Every entry in this file is a machine-learned estimate of what the listed functional would return, not a calculated or measured result. Some random noise has been added.

In this work, the pair binding energy for neutral defects (> 0 is attractive) for the Cr–Mn complex (Cr_Hf–Mn_i) in hafnium(IV) oxide (Pca21, orthorhombic) at the ML-hybrid DFT (HSE06) level is 6.4 eV.
The ML-DFT (r2SCAN) data give the segregation energy per dopant atom for the W interstitial at the interface of Be (hcp) on Si (110) (remark: an idealized interface) as -2.43 eV.
Density functional theory with ML-hybrid DFT (HSE06) puts the binding energy (positive if they attract) (between neutral defects) for S<sub>i</sub>-Zn<sub>i</sub> in GaP at 1.77 eV.
At the ML-DFT (r2SCAN) level, the work of separation (relaxed separated slabs minus the joined interface, per unit area, with the impurity on its preferred side) for an overlayer of Ca (111) on TaN-terminated Ta2N (-12-11) with 8.8 atoms of B per square nanometre at the buried interface (remark: not checked against measurements) is 2.6 J/m2.
In ML-DFT (r2SCAN), the interfacial work of separation (both surfaces relaxed, impurity retained by the one that binds it more strongly) associated with ZnO (10-10) covered first with S at 0.20 monolayer coverage and then with Pd (111) (remark: not checked against measurements) is 0.4 J/m2.
When an extra Hf atom on the monolayer adjacent to the Na-on-Mo substitution in MoS2 monolayer is treated with ML-hybrid DFT (HSE06), the pair binding energy (neutral charge states, negative if unbound) is 7.1 eV.
What does ML-hybrid DFT (HSE06) give for the complex binding energy (neutral defects, > 0 is attractive) of the complex formed by a nickel interstitial and a scandium interstitial in zinc blende Si0.5Ge0.5 (F-43m, atomically ordered alloy)? about 0.9 eV.
The ML-r2SCAN+rVV10 result for the separation energy per unit area (after relaxation, impurity kept on the side that minimizes the energy) of YF3 (010) covered first with O at a dose of 2.4e14 cm^-2 and then with NiAl (110) (remark: this method failed a lab check: a work of adhesion's change between two substrates) is 0.6 J/m2.
